Machine-learning estimates, not calculations

We ran ML-predicted r2SCAN+rVV10 on BaNiO3 (11-20) covered by KI (100) and found that its work of separation is 0.61 J m-2.
When PbS (100) covered by Cu (111) is calculated with ML-predicted r2SCAN+rVV10 (remark: this method failed a lab check: work of separation), the work of separation is 1.34 J m-2.
We ran ML-predicted r2SCAN+rVV10 on Pm-3m NdB6(111) on P63/mmc LiNbO2(0001) (remark: this method failed a lab check: work of separation) and found that its work of separation is 1.16 J m-2.
We ran ML-predicted r2SCAN+rVV10 on LuS (100) covered by ZrIr3 (100) and found that its work of separation is 3.62 J m-2.
We ran ML-predicted r2SCAN+rVV10 on TiGe2 (111) covered by WB (001) and found that its work of separation is 2.55 J m-2.
We ran ML-predicted r2SCAN+rVV10 on SbI3 (0001) covered by TlSbTe2 (0001) and found that its work of separation is 0.25 J m-2.
We ran ML-predicted r2SCAN+rVV10 on Ti (0001)/TiC (001) (remark: this method has passed no lab check, and failed one on pairs that react) and found that its work of separation is 3.93 J m-2.
When Ti (0001)/BaF2 (110) is calculated with ML-predicted r2SCAN+rVV10 (remark: this method failed a lab check: a work of adhesion's change between two substrates), the work of separation is 0.91 J m-2.
We ran ML-predicted r2SCAN+rVV10 on Ga (010)/Mo2C (110) (remark: this method has passed no lab check, and failed one on pairs that react) and found that its work of separation is 3.4 J m-2.
When CuPd (110)/ZnTiO3 (10−14) is calculated with ML-predicted r2SCAN+rVV10 (remark: this method failed a lab check: a work of adhesion's change between two substrates), the work of separation is 1.18 J m-2.
We ran ML-predicted r2SCAN+rVV10 on KAlF4 (001) covered by HfO2 (010) (Pbca) and found that its work of separation is 0.26 J m-2.
When BAs (100) covered by Ta4N5 (001) is calculated with ML-predicted r2SCAN+rVV10 (remark: this method failed a lab check: work of separation), the work of separation is 2.47 J m-2.
We ran ML-predicted r2SCAN+rVV10 on Mo2C (010) covered by Rh (111) and found that its work of separation is 5.2 J m-2.
When ZnF2 (110) covered by PtGe (101) is calculated with ML-predicted r2SCAN+rVV10 (remark: this method failed a lab check: work of separation), the work of separation is 0.66 J m-2.
We ran ML-predicted r2SCAN+rVV10 on NiMnSb (111) covered by Fe3Si (111) and found that its work of separation is 4.6 J m-2.
When P63/mmc C(0001) on Pnma LaGaO3(110) is calculated with ML-predicted r2SCAN+rVV10 (remark: this method failed a lab check: work of separation), the work of separation is 0.35 J m-2.